Estimates, from a fitted model

# ML-estimated band-gap energy [eV]; ML-estimated total thermal conductivity [W/m·K]; ML-estimated enthalpy of formation [eV/atom]; ML-estimated Debye temperature θ_D [kelvin]; ML-estimated bulk modulus [gigapascals]
Nb1.92Cu3Sb0.08O8: 2.48, 2.85, -1.88, 380, 75
Rb2Pd(IF2)2 [I4/mmm]: 1.63, 0.93, -1.84, 150, 20.0
Mg0.94Pt0.06O [Fm-3m]: 4.73, 14.6, -2.96, 810, 161
ZnDy2O4 [Fd-3m]: 4.56, 4.66, -3.28, 400, 142
O(BrReS)2: 1.39, 1.95, -0.75, 170, 26.5
Cs3NdS8V2: 1.82, 0.74, -1.43, 180, 20.5
YAgS2 [P212121]: 2.44, 1.07, -1.55, 260, 62
PbO0.56Se0.44: 0.80, 1.26, -0.84, 170, 48.7